Estimates, from a fitted model

# ML-estimated Debye temperature [kelvin]; ML-estimated highest optical mode frequency [cm⁻¹]; ML-estimated bulk modulus [GPa]
Cd₀.₉₇In₀.₀₃ (P6₃/mmc): 193 120 46.5
NdNi₄P₁₂: 532 470 137
FeGe3: 381 280 114
GdMn: 235 180 50.1
BCoO₃: 741 1300 198
Dy₉As₇S: 289 230 86
LaCd₂Pt₃Sn: 222 200 116
Cr₀.₇Fe₁.₃As: 349 330 131
NdPtGa₂: 263 220 105
Gd₅Si₂.₃₅Ge₁.₆₅: 271 300 70
Y₃Sn: 242 160 53
Zr3In9RhV2: 268 250 100
SrCu₃Ir₄O₁₂: 387 670 229
Ba₀.₉₂Ni₄Sb₁₁.₁Ge₀.₉: 257 230 79
Cr8H4O6Te: 430 1400 92
Ca₀.₈Sr₀.₂AgAs: 257 210 64
LaCo2Rh3: 301 250 145
FeCuSn (P6₃/mmc): 293 240 103
Ta₀.₀₅Nb₀.₉₅Cr₁.₂₃Te₃: 198 270 51
HfGa1.88I0.12Al: 354 320 101
Pb₀.₈₇Sn₀.₁₃Se₀.₈Te₀.₂: 178 62 48.5
KC₂N₇O₆: 249 2400 15.5
LaFePO₀.₉₆F₀.₀₄: 362 510 98
Cd₂Ge: 231 140 59
Co₁.₂₂₅Mg₀.₀₂₅Ge: 408 350 165
SrRh₁.₉₂Ru₀.₀₈: 239 230 117
LaSrSnO₄: 405 650 119
NaBi₂ (P6/mmm): 124 130 33.0
Ga2Tl: 134 160 47.9
Ta₂Zr: 182 210 143
LiCd3: 221 200 45.8
Mn₂Sb₀.₉₆Si₀.₀₄: 233 250 53